These calculated values have been blurred a little, so none is exact

When fluorine substituting for oxygen next to germanium on the gallium site in β-Ga2O3 is calculated with approximate HSE06, the location of ε(+2/0) above the valence band edge is 3.15 eV. When the La_Hf-Li_i complex in monoclinic HfO2 is calculated with approximate HSE06, the transition level above valence band (+1/0) is 0.89 eV. We ran approximate HSE06 on the Cl_O-La_Zr complex in monoclinic ZrO2 and found that its transition level above valence band (+4/+2) is 0.6 eV. When As on N's site in wurtzite AlN (P63mc) is calculated with approximate HSE06 (remark: As_N can rearrange into a lower defect; at or just beyond a band edge in HSE06), the position of the 0/-1 level above the VBM is 5.31 eV. When a missing Al atom beside a Mg_Al substitution in α-Al2O3 (R-3c) is calculated with approximate HSE06 (remark: Mg_Al–v_Al(0) can rearrange into a lower defect; Mg_Al–v_Al can rearrange into a lower defect), the transition level above valence band (0/-1) is 1.82 eV. When a vacancy left by a missing Si atom next to Ga substituting for Si in 4H-SiC is calculated with approximate HSE06 (remark: Ga_Si–v_Si(-1) can rearrange into a lower defect; Ga_Si–v_Si can rearrange into a lower defect), the transition level above valence band (-1/-2) is 1.75 eV.